ML estimates for possibly hypothetical materials (not simulated directly):

We ran ML-r2SCAN+rVV10 on glassy Ge8As6Te54Se32 (at.%) (remark: a learned potential made the glass) and found that its elastic modulus (E) is 17.2 GPa.
We ran ML-r2SCAN+rVV10 on glassy (ZrO2)0.61(WO3)0.39 (remark: a learned potential made the glass) and found that its elastic modulus (E) is 80 GPa.
When glassy Si0.49Al0.27B0.24O0.8N0.63 is calculated with ML-r2SCAN+rVV10 (remark: a learned potential made the glass), the elastic modulus (E) is 139 GPa.
We ran ML-r2SCAN+rVV10 on amorphous Zr63La37 oxide (remark: a learned potential made the glass) and found that its elastic modulus (E) is 111 GPa.